Estimated by a model fitted to DFT

monoclinic hafnium dioxide, defect pair of barium replacing hafnium and rhenium replacing hafnium by ML-estimated HSE06 -> association energy (positive = bound) for (Ba$_\text{Hf}$-Re$_\text{Hf}$)$^{0}$ formed from Ba$_\text{Hf}^{2-}$ + Re$_\text{Hf}^{2+}$ 1.29 eV
4H-carborundum, V$_\text{C}$-mediated W$_\text{C}$ diffusion, q = -2 by ML-predicted r2SCAN -> migration barrier 4.27 eV
θ-aluminium oxide, V$_\text{Al}$-mediated Ta$_\text{Al}$ diffusion, q = -2 by estimated r2SCAN -> migration barrier 2.68 eV